Estimates for ideal, clean interfaces

estimated r2SCAN+rVV10 run on hexagonal Ti3AlC2(0001)/cubic PdSb2(111) interface finished: ideal work of separation = 3.3 J m⁻²